Formula & Space group & Case & Functional & Migration energy ΔE$_m$ [eV] \\
\hline
Cu2FeGaS4 & P21 & Ga migration by the vacancy mechanism, charge: 1, path: the easiest & ML-r²SCAN on a learned potential's paths & 1.09 \\
Os$_3$As$_4$S$_2$ & #14 & sulfur vacancy diffusion, path: the easiest & ML-r²SCAN on a learned potential's paths & 3.26 \\